1. (pentafluorophenyl)silver(I) in Cmcm, #63, sulfur at the fluorine position: ML-r²SCAN+rVV10 with HSE06 band edges (remark: further charges may be stable) (0/-) charge transition level below the CBM 2.17 eV
2. C12H10O2 in P-1, #2, vacancy on the oxygen sublattice: ML-r²SCAN with HSE06 band edges (remark: further charges may be stable) (0/-) charge transition level below the CBM 0.43 eV
3. ordered Ba0.5Ca0.5Te2 in P4/nbm, #125, antimony at the tellurium position: ML-HSE06 hybrid DFT (remark: further charges may be stable) (0/-) charge transition level below the CBM 0.80 eV
4. Ca3Ge2As4 in P21/c, #14, indium at the arsenic position: ML-r²SCAN with HSE06 band edges (remark: further charges may be stable) (0/-) charge transition level below the CBM 0.58 eV
5. NbO(AsO4) in P4/n, interstitial H: ML-HSE06 hybrid DFT (remark: further charges may be stable) (0/-) charge transition level below the CBM 0.67 eV
6. Ag3NbSe2S2 in Cmm2, #35, nickel at the niobium position: ML-HSE06 hybrid DFT (remark: further charges may be stable) (0/-) charge transition level below the CBM 1.70 eV
7. Ga2Te3 in Cc, Ni on Ga's site: ML-HSE06 hybrid DFT (remark: further charges may be stable) (0/-) charge transition level below the CBM 1.31 eV
8. strontium monotelluride in Fm-3m, #225, bromine at the tellurium position: ML-r²SCAN+rVV10 with HSE06 band edges (remark: further charges may be stable) (0/-) charge transition level below the CBM 0.01 eV
9. CaGa4S7 in Pmn21, #31, magnesium at the gallium position: ML-r²SCAN with HSE06 band edges (remark: further charges may be stable) (0/-) charge transition level below the CBM 2.84 eV
10. P2Te2O9 in Cc, N on Te's site: ML-HSE06 hybrid DFT (remark: further charges may be stable) (0/-) charge transition level below the CBM 3.50 eV
11. SrCa2N2 in P-3m1, #164, carbon at the nitrogen position: ML-HSE06 hybrid DFT (remark: further charges may be stable) (0/-) charge transition level below the CBM 1.06 eV
12. SrFe2O4 in Pna21, #33, lithium at the strontium position: ML-HSE06 hybrid DFT (remark: further charges may be stable) (0/-) charge transition level below the CBM 3.25 eV
13. Sm3Au3Bi4 in I-43d, #220, promethium at the samarium position: ML-HSE06 hybrid DFT (remark: further charges may be stable; 4f levels left out) (0/-) charge transition level below the CBM 0.02 eV
14. NaLi2LaAs2 in P-3m1, As vacancy: ML-r²SCAN with HSE06 band edges (remark: further charges may be stable) (0/-) charge transition level below the CBM 0.01 eV
15. Ca6Pd5O15 in C2, #5, fluorine at the oxygen position: ML-r²SCAN with HSE06 band edges (remark: further charges may be stable) (0/-) charge transition level below the CBM 0.90 eV
16. Au3NbTe4 in P-43m, Co on Nb's site: ML-r²SCAN+rVV10 with HSE06 band edges (remark: further charges may be stable) (0/-) charge transition level below the CBM 1.33 eV
17. Ca6TiO8 in P-1, #2, titanium on the calcium site: ML-r²SCAN with HSE06 band edges (remark: further charges may be stable) (0/-) charge transition level below the CBM 0.47 eV
18. Al5As3S3 in Pmm2, #25, carbon at the arsenic position: ML-r²SCAN with HSE06 band edges (remark: further charges may be stable) (0/-) charge transition level below the CBM 2.18 eV
19. NaGaSiS4 in I-4, #82, vacancy on the sulfur sublattice: ML-DD-RSH-CAM (remark: further charges may be stable) (0/-) charge transition level below the CBM 1.43 eV
20. AlICl6 in P21, #4, vacancy on the aluminum sublattice: ML-r²SCAN+rVV10 with HSE06 band edges (remark: further charges may be stable) (0/-) charge transition level below the CBM 1.92 eV
21. MgCd2Se2S in Cmc21, #36, chromium at the magnesium position: ML-r²SCAN+rVV10 with HSE06 band edges (remark: further charges may be stable) (0/-) charge transition level below the CBM 0.09 eV
22. trirutile zinc tantalate, nitrogen at the oxygen position: ML-HSE06 hybrid DFT (remark: further charges may be stable) (0/-) charge transition level below the CBM 3.08 eV
23. calcium ethanedioate in Pmna, #53, hydrogen in an interstitial position: ML-HSE06 hybrid DFT (remark: further charges may be stable) (0/-) charge transition level below the CBM 0.97 eV
24. BaCuScTe2Se in Cmcm, #63, cobalt at the scandium position: ML-r²SCAN+rVV10 with HSE06 band edges (remark: further charges may be stable) (0/-) charge transition level below the CBM 0.98 eV
25. Rb2U3HfO12 in R-3m, O vacancy: ML-r²SCAN with HSE06 band edges (remark: further charges may be stable) (0/-) charge transition level below the CBM 0.52 eV
26. ordered Mg0.75Zn0.25O in P4/mmm, #123, nitrogen at the oxygen position: ML-HSE06 hybrid DFT (remark: further charges may be stable) (0/-) charge transition level below the CBM 3.11 eV
27. Ba2CdP2 in P63/mcm, interstitial P: ML-HSE06 hybrid DFT (remark: further charges may be stable) (0/-) charge transition level below the CBM 0.62 eV
28. δ-strontium metasilicate, chlorine at the oxygen position: ML-HSE06 hybrid DFT (remark: further charges may be stable) (0/-) charge transition level below the CBM 1.32 eV
29. Cs2Pd3Se4 in Fddd, #70, fluorine at the selenium position: ML-r²SCAN+rVV10 with HSE06 band edges (remark: further charges may be stable) (0/-) charge transition level below the CBM 0.30 eV
30. platinum disulphide in R-3m, #166, antimony at the sulfur position: ML-HSE06 hybrid DFT (remark: further charges may be stable) (0/-) charge transition level below the CBM 0.94 eV
31. ZnCdGa2Sb2Te2 in P-1, #2, lithium at the zinc position: ML-HSE06 hybrid DFT (remark: further charges may be stable) (0/-) charge transition level below the CBM 1.06 eV
32. C18H32MgN6O8 in C2, #5, chlorine at the oxygen position: ML-HSE06 hybrid DFT (remark: further charges may be stable) (0/-) charge transition level below the CBM 1.79 eV